These calculated values have been blurred a little, so none is exact

We ran approximate HSE06 on La substituting for Hf with N substituting for O as its nearest neighbour in HfSiO4 (I41/amd) (remark: the host may rearrange around La_Hf–N_O(+3)) and found that its pair binding energy (La_Hf(-1) + N_O(+4) → La_Hf–N_O(+3)) is 2.06 eV.

When the C_Si-Cu_i pair in low quartz (SiO2) is calculated with approximate HSE06 (remark: C_Si–Cu_i can rearrange into a lower defect), the binding energy of the pair in charge state +2 is 0.74 eV.

We ran approximate HSE06 on a H interstitial beside C on the B site in c-BN and found that its binding energy (positive if they attract) (C_B(+1) + H_i(0) → C_B–H_i(+1)) is 1.65 eV.

We ran approximate HSE06 on the Al_La-Si_La pair in A-type La2O3 and found that its binding energy, neutral complex from neutral partners is -0.36 eV.